Surrogate-model predictions:

non-crystalline Se₀.₅₉Ge₀.₂₅Te₀.₁₆ | ML-DFT (r2SCAN) (remark: a learned potential made the glass) | static dielectric constant 10